Surrogate-model predictions

| compound | space group | case | theory | result |
|---|---|---|---|---|
| ZnS | F-43m | migration of interstitial Al, zinc-blende, charge +1 | estimated r2SCAN | migration barrier 1.04 eV |
| WS2 | P63/mmc | Cu migration by the interstitial mechanism, bulk 2H, charge 0 | surrogate r2SCAN | activation energy for migration 0.64 eV |
| ZrO2 | P42/nmc | Cr interstitial in the +1 charge state, tetragonal | estimated r2SCAN | long-range migration barrier 2.04 eV |
| Sc2O3 | Ia-3 | migration of interstitial copper, bixbyite, charge +2 | ML-r2SCAN | migration barrier 1.15 eV |
| orthorhombic Si2N2O | - | interstitial Ag atom with charge +2 | estimated HSE06 | migration barrier 0.43 eV |
| Al2O3 | - | substitutional Se on the O sublattice diffusing with a O vacancy carrying total charge +2, corundum | ML-predicted HSE06 | hopping barrier for long-range diffusion 2.72 eV |
| GaN | P63mc | Sr substituting Ga and migrating via a Ga vacancy carrying total charge -4, wurtzite | ML-HSE06 | migration barrier 2.59 eV |
| SiC | P63mc | N_Si–V_Si complex [-1], 4H | ML-r2SCAN | hopping barrier for long-range diffusion 5.15 eV |